Estimates, from a fitted model

Columns: ML-estimated elastic constant C11 [GPa]; ML-estimated enthalpy of formation from the elements [eV/atom]
In0.06Mg1.94Sn 78 -0.24
ZrSi3 230 -0.56
Cu0.98As0.02 170 -0.01
Co2.94Ni1.06 290 -0.05
Ga7Mo3 240 -0.18
YH6Si 100 -0.22
Nb1.52Cr1.48 (#227) 330 0.00
Co1.58Al0.8Pt4.74W0.88 350 -0.39
NbTiCu 200 -0.07
ZrMn2Cl8 29 -1.77
BeCl3 22 -1.36
Sb3Bi 90 -0.04
CoNiRh 300 -0.03
SiLuNi2Se2 170 -0.91
Tl2S3 38 -0.24
Mn0.61Co0.39 190 -0.16
EuS2F10 28 -2.47
WHg12 60 0.14
Sn1.63Ge0.37O4 320 -1.96
SrZrSb2 (#129) 100 -0.98
C2.9492Al0.9088Mg0.071Zn0.071 240 0.18
HoB2Ni2N 320 -0.78
Cs9MgAl3F20 57 -3.47
SrN1.96Br0.04O6 41 -1.12